Rough figures, taken from calculations and perturbed at random

* 4H-SiC in P63mc, Ge on Si's site next to a vacancy of Si: approximate HSE06 (remark: Ge_Si–v_Si can rearrange into a lower defect; v_Si can rearrange into a lower defect) binding energy (positive if they attract) (Ge_Si(0) + v_Si(-3) → Ge_Si–v_Si(-3)) -0.32 eV